Estimates for ideal, clean interfaces

{"formula": "tetragonal Pt2Si (101)/cubic Cu3TaTe4 (110) interface", "xc": "ML-estimated r2SCAN+rVV10", "remark": "this method failed a lab check: work of separation", "work of separation (WoS) [J m-2]": 1.04}
{"formula": "cubic Ag (110)/cubic Fe (100) interface", "xc": "ML-estimated r2SCAN+rVV10", "work of separation (WoS) [J m-2]": 2.52}
{"formula": "cubic Li2Se (110)/cubic SrF2 (110) interface", "xc": "ML-estimated r2SCAN+rVV10", "work of separation (WoS) [J m-2]": 0.89}
{"formula": "Fd-3m Ge(100) on P-4m2 Ga2AsP(001) [zincblende (100)]", "xc": "ML-estimated r2SCAN+rVV10", "work of separation (WoS) [J m-2]": 1.27}